Estimates from a network trained on simulations.

Task: estimate the ML-r2SCAN result for Y16Zn40Pd7S in Cmcm.
Answer: free-carrier plasma frequency 2.53 eV

Q: What does ML-r2SCAN give for Sr3Ni2Zn2P4 in No. 36?
A: The free-carrier plasma frequency is 2.40 eV.

Q: What does ML-r2SCAN give for Y2Cu2Sn in No. 65?
A: The free-carrier plasma frequency is 4.36 eV.

Q: What does ML-r2SCAN give for Ba2Sr6AlGe11 in No. 166?
A: The free-carrier plasma frequency is 1.83 eV.